# ML estimates for real and hypothetical materials (not calculations)

SnLa5 (space group Cm)
functional: ML-DFT-r2SCAN
interband ε_2 averaged over 800–2500 nm: 58.5

Al9Ga4Ni9Ag2 (space group P4/mmm)
functional: ML-DFT-r2SCAN
interband ε_2 averaged over 800–2500 nm: 25.9

HfMg2Zn2In (space group Pmm2)
functional: ML-DFT-r2SCAN
interband ε_2 averaged over 800–2500 nm: 34.7

Ta2PtS5 (space group Cmcm)
functional: ML-r²SCAN+rVV10
interband ε_2 averaged over 800–2500 nm: 5.0

Y2Pd2Si3 (space group P-3m1)
functional: ML-DFT-r2SCAN
interband ε_2 averaged over 800–2500 nm: 25.0

Cu2MgAlTe4 (space group I-42m)
functional: ML-r²SCAN+rVV10
interband ε_2 averaged over 800–2500 nm: 4.4

YCu4Si2 (space group Cmmm)
functional: ML-DFT-r2SCAN
interband ε_2 averaged over 800–2500 nm: 23.4

LuPt2 (space group Fd-3m)
functional: ML-DFT-r2SCAN
interband ε_2 averaged over 800–2500 nm: 37.3

Ba2Ho6GaB (space group R-3m)
functional: ML-DFT-r2SCAN
interband ε_2 averaged over 800–2500 nm: 29.5

Pd8Co (space group I4/mmm)
functional: ML-DFT-r2SCAN
interband ε_2 averaged over 800–2500 nm: 49.9

Sr2Li7Al12Ga3Ag2 (space group P2)
functional: ML-DFT-r2SCAN
interband ε_2 averaged over 800–2500 nm: 42.1

La2Pt6GeAs (space group C2/m)
functional: ML-DFT-r2SCAN
interband ε_2 averaged over 800–2500 nm: 34.6

Sc3Pt3Al2 (space group P63/mcm)
functional: ML-DFT-r2SCAN
interband ε_2 averaged over 800–2500 nm: 38.0

Hf3Ni2Ag3 (space group P-62m)
functional: ML-DFT-r2SCAN
interband ε_2 averaged over 800–2500 nm: 41.4

Y3Ag4Ge4 (space group Immm)
functional: ML-DFT-r2SCAN
interband ε_2 averaged over 800–2500 nm: 18.7

CaNi4Ge2 (space group P42/mnm)
functional: ML-DFT-r2SCAN
interband ε_2 averaged over 800–2500 nm: 42.0

SrIn2Bi4 (space group Cmmm)
functional: ML-r²SCAN+rVV10
interband ε_2 averaged over 800–2500 nm: 47.7

BaPt2Bi2 (space group P4/nmm)
functional: ML-r²SCAN+rVV10
interband ε_2 averaged over 800–2500 nm: 28.0

BaZn3Ti (space group I4mm)
functional: ML-DFT-r2SCAN
interband ε_2 averaged over 800–2500 nm: 36.1

Tl4Zn7Ga2Pd2 (space group Pmm2)
functional: ML-DFT-r2SCAN
interband ε_2 averaged over 800–2500 nm: 65.1

Ti2Rh9Ag (space group P4/mmm)
functional: ML-DFT-r2SCAN
interband ε_2 averaged over 800–2500 nm: 73.1

Sc6Fe4Cu15Ni2 (space group Pmm2)
functional: ML-DFT-r2SCAN
interband ε_2 averaged over 800–2500 nm: 46.0

TiVNbFe (space group F-43m)
functional: ML-DFT-r2SCAN
interband ε_2 averaged over 800–2500 nm: 39.6

Zr3IrAl3 (space group Cmcm)
functional: ML-DFT-r2SCAN
interband ε_2 averaged over 800–2500 nm: 33.6

Pd2In2Mn (space group P4/mbm)
functional: ML-DFT-r2SCAN
interband ε_2 averaged over 800–2500 nm: 32.4

MgCu4Ti (space group F-43m)
functional: ML-DFT-r2SCAN
interband ε_2 averaged over 800–2500 nm: 57.1

PtBi2 (space group P-1)
functional: ML-DFT-r2SCAN
interband ε_2 averaged over 800–2500 nm: 44.0

Y4NiInAu2 (space group R-3m)
functional: ML-DFT-r2SCAN
interband ε_2 averaged over 800–2500 nm: 25.7

Cu5PdGa2 (space group I4/mcm)
functional: ML-DFT-r2SCAN
interband ε_2 averaged over 800–2500 nm: 34.3

Te2Bi4GaSn (space group R-3m)
functional: ML-DFT-r2SCAN
interband ε_2 averaged over 800–2500 nm: 68.5

TiPdAgGa2 (space group P4/nmm)
functional: ML-DFT-r2SCAN
interband ε_2 averaged over 800–2500 nm: 36.8

TiAl2CuO3 (space group Pmc21)
functional: ML-DFT-r2SCAN
interband ε_2 averaged over 800–2500 nm: 9.9